Surrogate-model predictions for materials that may not exist.

| crystal | symmetry | theory | remark | result |
|---|---|---|---|---|
| PtSn in contact with Cd₂SeTe(110) | - | ML-DFT (r2SCAN) | - | areal energy density of the interface 0.8 J m-2 |
| SrVO3 on c-BN(110) | - | ML-DFT (r2SCAN) | - | areal energy density of the interface 1.1 J m-2 |
| R-3m Bi(01-12) on Pnma CuSbS2(001) | - | ML-r2SCAN+rVV10 | this method failed a lab check | work of separation (WoS) 0.4 J m-2 |
| amorphous Ta₂O₅-Y₂O₃-Al₂O₃ (25 mol% Y₂O₃ and 8 mol% Al₂O₃, balance Ta₂O₅) | - | ML-r2SCAN with HSE06's shift | a learned potential made the glass; this method failed a lab check | estimated optical band gap Eg from the Tauc plot 4.8 eV |
| orthorhombic Cs4 Nb1 Sb4 Te1 | #62 | ML-r2SCAN+rVV10 | - | bulk modulus 14 GPa |
| orthorhombic Hf2 Sc1 W1 | #44 | ML-DFT (r2SCAN) | - | plasma frequency 3.7 eV |
| amorphous Ge₃₆Sb₂₁Te₄₃ | - | an ML model of a learned potential | - | mass density 5.6 g/cm3 |
| amorphous Al₂O₃-Y₂O₃-SiO₂-Ta₂O₅ (23.4 mol% Al₂O₃, 21.1 mol% Y₂O₃ and 11.7 mol% Ta₂O₅, balance SiO₂) | - | ML-DFT (r2SCAN) | a learned potential made the glass | energy of formation -3.2 eV/atom |
| orthorhombic Nd2 O4 Sr1 | #62 | ML-DFT (r2SCAN) | - | total (electronic + ionic) dielectric constant 25 |
| SrSnO3/K0.5Ag0.5Ta0.5Sb0.5O3 on Sr0.5Pb0.5SnO3(001) | - | an ML model of a dielectric-dependent hybrid with spin–orbit coupling | this method failed a lab check | valence band lineup (SrSnO₃ measured from K₀.₅Ag₀.₅Ta₀.₅Sb₀.₅O₃) -0.5 eV |
| tetragonal Al3 Cu1 Os1 | #107 | ML-DFT (r2SCAN) | - | shear modulus μ 99 GPa |
| amorphous As16Si6Te55Se23 | - | ML-r2SCAN+D3 | a learned potential made the glass | energy of formation 0.0 eV/atom |
| amorphous SiO2/HfO2 with an oxide layer of 50% B and 50% Th | - | ML-DFT (r2SCAN) | a learned potential made the glass; this method failed a lab check; the HfO2 is largely crystalline | threshold voltage shift ΔVth -0.33 V |
| tetragonal Ac1 Bi2 Ga2 | #139 | ML-DFT (r2SCAN) | - | shear modulus μ 10 GPa |
| monoclinic Al2 Mg2 Zn7 | #12 | ML-DFT (r2SCAN) | - | ΔEf 0.0 eV/atom |
| Ta solute in Ni at 850 K | - | ML-DFT (r2SCAN) | - | ΔG_seg (bulk → GB) -0.5 eV |